Estimated by a model fitted to DFT

Fm-3m ScSb (100) covered by I4/mmm La2BiO2 (101)
functional: ML-estimated r²SCAN+rVV10
interfacial work of separation: 0.87 J/m²